Within ML-r²SCAN, SrPtCuPr5 (Imm2) is found to have a spectral width of the hyperbolic regime of 0.00 eV.
SrLa2GeSe2 (I-4m2) was studied in ML-r2SCAN+rVV10, where its average volume per atom equals 30 Å³ per atom.
Within ML-r²SCAN, La3Nb6Cu8Rh9 (I4mm) is found to have a 550 nm reflectance of 54 %.
Within ML-r2SCAN+rVV10 shifted to the HSE06 gap, Cs4NiPtI6Cl2 (P-1) is found to have a double refraction at long wavelengths of 0.15.